Surrogate-model predictions

1. LiC(112) [Immm] covered by Ag3PS4(010) [Pmn21]: ML-r2SCAN+rVV10 work of separation 0.49 J/m²
2. Bi2Se3(0001) [R-3m] covered by CaTiSiO5(100) [P21/c]: ML-r2SCAN+rVV10 work of separation 0.29 J/m²
3. MgO(100) [Fm-3m] covered by Nb5Te4(110) [I4/m]: ML-r2SCAN+rVV10 (remark: this method failed a lab check: work of separation) work of separation 0.31 J/m²
4. CuInS2(110) [I-42d] covered by Pt2Si(112) [I4/mmm]: ML-r2SCAN+rVV10 (remark: this method failed a lab check: work of separation) work of separation 1.52 J/m²
5. Co2FeAl(111) [Fm-3m] covered by Pt(100) [Fm-3m]: ML-r2SCAN+rVV10 work of separation 4.68 J/m²
6. Fd-3m Fe3O4(110) on F-43m BAs(110): ML-r2SCAN+rVV10 (remark: this method failed a lab check: work of separation) work of separation 1.4 J/m²
7. NdPt2(110) [Fd-3m] covered by YPt2(110) [Fd-3m]: ML-r2SCAN+rVV10 work of separation 3.87 J/m²
8. PaAs(100) [Fm-3m] covered by YSi2(10-11) [P6/mmm]: ML-r2SCAN+rVV10 work of separation 1.41 J/m²
9. P63/mmc Tl(10-11) on I4/mmm BaO2(110): ML-r2SCAN+rVV10 (remark: this method failed a lab check: work of separation) work of separation 0.43 J/m²
10. Fddd TiGe2(001) on P4/mmm CuAu(110): ML-r2SCAN+rVV10 work of separation 2.4 J/m²
11. HfSi2(101)–Pt3Sn(111) interface: ML-r2SCAN+rVV10 (remark: this method has passed no lab check, and failed one on pairs that react) work of separation 3.35 J/m²
12. Pm-3m YZn(100) on Fm-3m NaCl(100): ML-r2SCAN+rVV10 (remark: this method failed a lab check: work of separation) work of separation 0.4 J/m²